Estimates from a network trained on simulations for known or invented materials (not first-principles results).

Within ML-r2SCAN+rVV10, Br3 Cl2 N1 Y4 (C2/m) is found to have a formation energy of -2.01 eV/atom.

Within ML-r2SCAN+rVV10, O20 Sb1 V7 (P4/n) is found to have a hole mass of 2.89 m_e.

Within ML-r²SCAN, TiGa3 on GaAs(001) is found to have an interface energy of 0.98 J/m².

La and Ta on each other's sites in LaTaO4 (P2/c) (charge: 0) was studied in ML-r²SCAN, where its energy to exchange two nearby atoms equals 3.71 eV.

Ca2 O6 Sr1 Te1 (R-3) (temperature: 300 K) was studied in ML-r²SCAN, where its isotopically pure lattice thermal conductivity equals 2.59 W/(m K).

Within ML-r²SCAN, a-AlO1.04N0.31 (remark: a learned potential made the glass) is found to have a formation energy of -2.62 eV/atom.

Within ML-r²SCAN, Ag1 Ca7 Hf1 Y2 Zn2 (P42/mnm) is found to have a plasma frequency of 1.72 eV.

Within ML-HSE, Co on Zn's site in ZnO (F-43m) (remark: further charges may be stable) is found to have a transition level above valence band (+1/0) of 0.96 eV.

Within ML-r²SCAN, a-Ta37W11Si16B36 (at.%) (remark: a learned potential made the glass; the modulus is about 15% above a fully relaxed glass's) is found to have a Young's modulus of 258 GPa.

Within ML-r2SCAN+rVV10 with HSE06 band edges, Pb(001) in contact with C(111) (diamond type) is found to have an electron barrier of 3.78 eV.

Ca5 Pd6 Sn6(111) (Im-3m) was studied in ML-r²SCAN, where its work function equals 3.53 eV.

Within ML-r²SCAN, La1 W2 (Fd-3m) is found to have a phonon-limited resistivity at 300 K of 47 μΩ cm.

Within ML-r²SCAN, Ru5 Ta1 V6(110) (Immm) is found to have a work function of 4.19 eV.

Within ML-r²SCAN, the (130) surface of YAl2N3 (Cmc21) is found to have an ionization energy of 4.00 eV.

Within ML-r²SCAN, Co14 Cu1 (P42/mnm) is found to have a formation energy of 0.05 eV/atom.

Within ML-r2SCAN+rVV10 with HSE06 band edges, tetragonal ZrH2(112) deposited on cubic Mg2Sn(111) (remark: this method failed a lab check) is found to have an electron barrier of -0.09 eV.

The (021) surface of Dy2SbS (Pmmn) was studied in ML-r²SCAN, where its work function equals 3.18 eV.

Ag1 B5 Se6 Te2 (P-42m) was studied in ML-r2SCAN+rVV10, where its mean electron effective mass equals 0.47 m_e.

Within ML-HSE, Ga9 Mo2 O18 Zr1 (P1) is found to have an estimated band gap of 2.02 eV.

Within ML-r2SCAN+rVV10 with HSE06 band edges, a film of hexagonal AlN(11-20) on stannite Cu2CdGeTe4(103) is found to have a valence offset (film less substrate) of -2.18 eV.

a film of kesterite Cu2ZnGeTe4(100) on rhombohedral KErS2(10-14) was studied in ML-r2SCAN+rVV10 with HSE06 band edges (remark: 4f levels left out), where its valence offset (film less substrate) equals 1.17 eV.

Ag4 Bi3 C7 O27 Sc3 Sr2 (P-1) was studied in ML-r2SCAN+rVV10, where its estimated band gap equals 2.95 eV.

Zr5Pb3 on top of Si(110), with segregated Se was studied in ML-r²SCAN, where its interface energy equals -0.41 J/m².

Nb4N5 on Ge(001) was studied in ML-r2SCAN with HSE06 band edges (remark: this method failed a lab check), where its electron barrier equals 0.73 eV.

Within ML-r2SCAN+U, Cr1 F6 In2 (P21/c) is found to have a hole mass of 11.1 m_e.

Within ML-HSE06 + spin-orbit coupling, the GaAs1−xPx (x = 0.125)/Al0.0625Ga0.9375As0.75Sb0.25 interface, (001) orientation, at the in-plane lattice constant of GaAs (remark: this method failed a lab check) is found to have a hole barrier from the first layer into the second of -0.40 eV.

Within ML-r2SCAN+rVV10, KHfBeW3Br3O14 (C2/m) is found to have a bulk modulus of 47.0 GPa.

Ag3 F7 Sn1 (Cm) was studied in ML-r²SCAN, where its bulk modulus equals 46.0 GPa.

Within ML-r2SCAN+rVV10, two-layer CrSiTe3 (remark: this method failed a lab check) is found to have a work of separation of 0.274 J/m².

As-site Ge (GeAs) in zinc diarsenide (ZnAs2) (P43212) (at the chemical potential limit most favorable to the defect) was studied in ML-r2SCAN with HSE06 band edges (remark: further charges may be stable), where its formation energy with Fermi level in mid gap equals 0.69 eV.

C34H26 (P-1) was studied in ML-r2SCAN+rVV10, where its mean electron effective mass equals 3.5 m_e.

Sr0.5Ca0.5TiO3/Sr0.5Ca0.5Zr0.25Sn0.75O3 on SrTiO3(001) was studied in an ML model of a dielectric-dependent hybrid + spin-orbit coupling (remark: this method failed a lab check), where its electron barrier from the first layer into the second equals 1.29 eV.